# Output of a DFT surrogate for materials that may not exist (not calculations)

| formula | symmetry | method | optical birefringence (λ → ∞) |
|---|---|---|---|
| Fr₂Tl₃ReO₆ | C2/c | ML-r2SCAN shifted to the HSE06 gap | 0.062 |